ML-r²SCAN+rVV10 predicts that CoAl(110) on B-ended NbB2(0001) (aluminium diboride structure) (remark: this method failed a lab check) has a work of interfacial separation per unit area of 3.96 J/m^2. ML-r2SCAN meta-GGA gives the (110) surface of MgCu2Au [Fm-3m] a WF of 4.36 eV. ML-r²SCAN+rVV10 gives a-La2O3-Al2O3-MgO (32 mol% La2O3 and 28 mol% Al2O3, balance MgO) (remark: a learned potential made the glass) a density of 4.69 g/cm3. ML-r2SCAN meta-GGA gives NbZn3 on Ge(110) a specific interfacial energy of 0.95 J/m^2. ML-r²SCAN with HSE06 band edges predicts that a V4As3/H-terminated diamond(001) Schottky contact (remark: this method failed a lab check) has an n-type Schottky barrier height of 4.91 eV. an ML model of a learned potential gives a-MgO-SiO2-SrO (25 mol% SiO2 and 24 mol% SrO, balance MgO) a density of 3.34 g/cm3. ML-r²SCAN, quasi-harmonic to first order gives Sr3WO6 [Pnma] an αV/3 at 300 K (r2SCAN) of 9.7 ppm/°C. ML-r²SCAN+rVV10 predicts that RbAcTa2O7(101) [P4/mmm] has a surface formation energy of 1.10 J/m^2. ML-r2SCAN meta-GGA gives the Al_Mg + Mg_Al antisite pair in MgAlON [Pca21] (charge: 0) an energy cost of swapping two nearby atoms of 1.12 eV. ML-r2SCAN meta-GGA gives a-Al2O3-Ta2O5-La2O3 (35 mol% Ta2O5 and 17 mol% La2O3, balance Al2O3) (remark: a learned potential made the glass) an estimated Eg including tail states of 3.98 eV. ML-HSE06 hybrid DFT predicts that La5Ce3Y2Sc4S3O18 [I4mm] has an estimated electronic band gap of 2.33 eV. ML-RPBE gives KCdP(10-12) [P63/mmc] a DFT (RPBE) adsorption energy for H* of 0.24 eV. ML-r2SCAN meta-GGA predicts that La3Pt2Al2Ge4 [Immm] has an unscreened plasma frequency of 2.83 eV. ML-r²SCAN+rVV10 gives Ge5PAuO9 [P2] a hole mass of 3.9 m_0. ML-r2SCAN meta-GGA gives an IrSn/H-terminated diamond(111) Schottky contact a specific interfacial energy of 0.01 J/m^2. ML-r2SCAN meta-GGA gives RbLaCdTe3(001) [Cmcm] an ionization energy of 5.00 eV.